# Machine-learning estimates for known or invented materials

| compound | space group | functional | remark | ω_max(Γ) [cm^-1] |
|---|---|---|---|---|
| LaMnF6 | Pnma | ML-r2SCAN+U | without LO-TO splitting | 622 |
| Cs10Si6Ge4S25 | R3m | ML-r2SCAN+rVV10 | without LO-TO splitting | 592 |
| orthorhombic BaSrPtO₃ | Imm2, No. 44 | ML-DFT-r2SCAN | without LO-TO splitting | 603 |
| tetragonal ordered Ca₀.₅Sr₀.₅CuSeF | P4mm, No. 99 | ML-DFT-r2SCAN | without LO-TO splitting | 318 |
| trigonal Ba₂SrSb₂ | P3̄m1, No. 164 | ML-r2SCAN+rVV10 | without LO-TO splitting | 121 |
| Bi5Zr2O12 | C2/m | ML-DFT-r2SCAN | without LO-TO splitting | 640 |
| monoclinic MgNiFe₂O₆ | P2₁, No. 4 | ML-DFT-r2SCAN | without LO-TO splitting | 644 |
| rhombohedral Rh₂(MoO₄)₃ | R3̄, No. 148 | ML-DFT-r2SCAN | without LO-TO splitting | 968 |
| tetragonal NbOF₃ (niobium oxide trifluoride) | P4̄2₁m, No. 113 | ML-r2SCAN+rVV10 | without LO-TO splitting | 921 |
| AlGe3O8 | P1 | ML-r2SCAN+U | without LO-TO splitting | 1022 |
| tetragonal Sr₃MnTiO₇ | I4mm, No. 107 | ML-r2SCAN+U | without LO-TO splitting | 711 |
| Nd4Mn9V5Co2O28 | Cm | ML-r2SCAN+U | without LO-TO splitting | 710 |
| monoclinic Ca₃Cr₂O₈(TeO₃) | C2/m, No. 12 | ML-r2SCAN+U | without LO-TO splitting | 958 |
| cubic Zn₂Si | Fm3̄m, No. 225 | ML-HSEsol | without LO-TO splitting | 245 |
| orthorhombic PrAg₃Te₃ | P2₁2₁2, No. 18 | ML-DFT-r2SCAN | without LO-TO splitting | 154 |
| monoclinic K₃Ca₂RuO₆ | C2/m, No. 12 | ML-r2SCAN+U | without LO-TO splitting | 593 |
| SbTe2 | P-3m1 | ML-r2SCAN+rVV10 | without LO-TO splitting | 164 |
| tetragonal MgAlTeO₄ | I4/m, No. 87 | ML-r2SCAN+U | without LO-TO splitting | 819 |
| VHg2Pb3O7 | P-1 | ML-DFT-r2SCAN | without LO-TO splitting | 836 |
| orthorhombic CuPdO₂ | Fmmm, No. 69 | ML-r2SCAN+U | without LO-TO splitting | 632 |
| monoclinic Pb₃GeO₅ | P2₁, No. 4 | ML-DFT-r2SCAN | without LO-TO splitting | 746 |
| monoclinic CaSc₂Si₃O₁₀ | P2₁/m, No. 11 | ML-DFT-r2SCAN | without LO-TO splitting | 1100 |
| monoclinic C₁₅H₁₈O₃S₂ | Cc, No. 9 | ML-DFT-r2SCAN | without LO-TO splitting | 3133 |
| SrCa2S3 | Immm | ML-r2SCAN+rVV10 | without LO-TO splitting | 271 |